formula	theory	remark	work of separation [J/m²]
LaCuOS(001) with a ZrSi2(001) overlayer	ML-r2SCAN+rVV10	this method failed a lab check	1.72
Y5Si3(0001) with a PrH2(111) overlayer	ML-r2SCAN+rVV10	this method failed a lab check	1.40
AgCuS(010) with a VN(100) overlayer	ML-r2SCAN+rVV10	this method failed a lab check	0.82
CaHI(001) with a LiTl(110) overlayer	ML-r2SCAN+rVV10	this method failed a lab check	0.24
ScAs(100) with an AlSb(110) overlayer	ML-r2SCAN+rVV10	this method failed a lab check	0.63
P63/mmc InGaO3(11-20) on P-4m2 HgCdTe2(100) [zincblende (110)]	ML-r2SCAN+rVV10	this method failed a lab check	0.65
TeO2(101) with a TaC(100) overlayer	ML-r2SCAN+rVV10	this method failed a lab check	1.16
B(01-12) with a CdCN2(01-12) overlayer	ML-r2SCAN+rVV10	this method failed a lab check	2.18
I-4 Ni3P(110) on R3m InSe(0001)	ML-r2SCAN+rVV10	this method failed a lab check	0.63
ZnPdF6(0001) with a TmN(100) overlayer	ML-r2SCAN+rVV10	this method failed a lab check	2.60
NaNO3(0001) with a Pt(111) overlayer	ML-r2SCAN+rVV10	this method failed a lab check	0.45
Hf2Ge(211) with a BaMg2P2(0001) overlayer	ML-r2SCAN+rVV10	this method failed a lab check	1.71
P6/mmm NdGa2(10-11) on P42/mnm TiO2(101)	ML-r2SCAN+rVV10	this method failed a lab check	1.46
BaS(100) with a CdBr2(0001) [4H polytype] overlayer	ML-r2SCAN+rVV10	this method failed a lab check	0.23
P63/mmc AuSn(10-10) on Cmcm NbB(010), fit 2	ML-r2SCAN+rVV10	this method failed a lab check	3.25
Fm-3m SrF2(111) on Cmcm Ta3N5(110)	ML-r2SCAN+rVV10	this method failed a lab check	0.92
Sb2Te3(0001) with a Sb2Te(0001) overlayer	ML-r2SCAN+rVV10	this method failed a lab check	0.34
Ca4Bi2O(001) with a GaAs(111)B overlayer	ML-r2SCAN+rVV10	this method failed a lab check	0.95
P6322 Ni3N(10-11) on P4/mbm Nb3Si2(100)	ML-r2SCAN+rVV10	this method failed a lab check	4.82
CuSbS2(001) with a TlBiS2(01-12) overlayer	ML-r2SCAN+rVV10	this method failed a lab check	0.49
cubic GaN(100) with a BaSrTi2O6(100) [perovskite (110)] overlayer	ML-r2SCAN+rVV10	this method failed a lab check	3.07
Nb2GaC(0001) with a CuAl(10-1) overlayer	ML-r2SCAN+rVV10	this method failed a lab check	3.96
BeO(10-10) with a Pt(111) overlayer	ML-r2SCAN+rVV10	this method failed a lab check	1.03
TeO3(11-20) with a SrS(100) overlayer	ML-r2SCAN+rVV10	this method failed a lab check	1.45
PbS(111) with a BiOBr(001) overlayer	ML-r2SCAN+rVV10	this method failed a lab check	0.19
CsO(010) with a Ca(100) overlayer	ML-r2SCAN+rVV10	this method failed a lab check	0.96
KPrO2(10-14) with an IrO2(100) overlayer, lattice match 2	ML-r2SCAN+rVV10	this method failed a lab check	1.22
TiIr3(111) with a Cu(111) overlayer	ML-r2SCAN+rVV10	this method failed a lab check	4.22
Immm Na2PtO2(011) on R-3m Sr2NI(10-14)	ML-r2SCAN+rVV10	this method failed a lab check	0.69
BeO(10-10) with a MgCl2(0001) overlayer	ML-r2SCAN+rVV10	this method failed a lab check	0.26
Pm-3m HfRu(100) on Pm-3m BaSnO3(100), fit 2	ML-r2SCAN+rVV10	this method failed a lab check	3.87
PbSe(100) with a HfSi(110) overlayer	ML-r2SCAN+rVV10	this method failed a lab check	1.28